* Sr2Sn (P6_3/mmc): ML-r²SCAN cohesive energy with spin-orbit coupling 2.90 eV/atom
* La3Sn4Bi (I4/mcm): ML-r²SCAN cohesive energy with spin-orbit coupling 4.04 eV/atom
* ZrAl20Pt8Rh3 (P4/mmm): ML-r²SCAN cohesive energy with spin-orbit coupling 5.14 eV/atom
* Ge10H18O4Pb (P-1): ML-r2SCAN+rVV10 cohesive energy with spin-orbit coupling 3.22 eV/atom
* Sr6GaN2 (C2/m): ML-r2SCAN+rVV10 cohesive energy with spin-orbit coupling 3.23 eV/atom
* KAuBr2 (R-3m): ML-r2SCAN+rVV10 cohesive energy with spin-orbit coupling 2.84 eV/atom
* TaNbIr2Pd2O12 (I4/mmm): ML-r²SCAN cohesive energy with spin-orbit coupling 5.34 eV/atom
* Ba6AlIn5 (Cmmm): ML-r²SCAN cohesive energy with spin-orbit coupling 2.67 eV/atom